# Values estimated by a neural network (not simulated directly)

With an ML model of the study of adsorption in HSE06+D4 (starting from r²SCAN's structures), we obtain for the (010) surface plane of LiY8TeS8 (C2/m, No. 12) an E_ads(S) from HSE06+D4 of -1.8 eV.